Estimates for ideal, clean interfaces

Ru2Si(001) [Pnma]/Sr3SnO(100) [Pm-3m] by ML-r²SCAN+rVV10 → work of separation 2.26 J/m²
Ca3BiN(110) [Pm-3m]/BaBr2(100) [Pnma] by ML-r²SCAN+rVV10 → work of separation 0.41 J/m²
Pnma Ni2Si(001) on Fd-3m Lu2Ti2O7(110) by ML-r²SCAN+rVV10 (remark: this method failed a lab check: work of separation) → work of separation 1.66 J/m²
P63/mmc Ta4AlC3(0001) on Fm-3m ZrO2(111) by ML-r²SCAN+rVV10 (remark: this method failed a lab check: work of separation) → work of separation 1.82 J/m²